These calculated values have been blurred a little, so none is exact

rock-salt MgO, substitutional Ga on the Mg sublattice next to N substituting for O | approximate HSE06 | binding energy (positive if they attract) (Ga_Mg(+1) + N_O(-1) → Ga_Mg–N_O(0)): 1.02 eV
bixbyite In2O3, single H interstitial and one Sn atom in place of a host In atom side by side | approximate HSE06 | binding energy (positive if they attract) (between neutral defects): -0.44 eV
zinc-blende InP, nitrogen at a phosphorus site paired with substitutional tin on the indium sublattice | approximate HSE06 | binding energy (positive if they attract) (between neutral defects): -0.75 eV
4H-SiC [P63mc], vacancy on the Si sublattice adjacent to a single Cl atom replacing C | approximate HSE06 (remark: v_Si can rearrange into a lower defect) | binding energy (positive if they attract) (Cl_C(+1) + v_Si(-1) → Cl_C–v_Si(0)): 6.07 eV
monoclinic HfO2, Al on Hf's site next to interstitial H | approximate HSE06 | binding energy (attraction positive) for Al_Hf(-1) + H_i(+1) → Al_Hf–H_i(0): 1.46 eV
beta-Ga2O3, one Cl atom in place of a host O atom immediately neighbouring the Si_Ga substitutional defect | approximate HSE06 | complex binding energy with E_F at the host's own trapped hole's level: -1.24 eV
wurtzite GaN [P63mc], Zn on Ga's site next to interstitial F | approximate HSE06 (remark: Zn_Ga–F_i(+1) can rearrange into a lower defect; Zn_Ga–F_i can rearrange into a lower defect; F_i can rearrange into a lower defect) | binding energy (positive if they attract) (Zn_Ga(0) + F_i(+1) → Zn_Ga–F_i(+1)): 0.75 eV
tetragonal GeO2, nearest-neighbour pair of a single O vacancy and a vacant O site | approximate HSE06 | binding energy of the pair in charge state +1: 1.52 eV
rutile TiO2, Mg_Ti-V_O complex | approximate HSE06 (remark: sensitive to the host's soft mode) | binding energy (attraction positive) for Mg_Ti(-2) + v_O(+1) → Mg_Ti–v_O(-1): 0.78 eV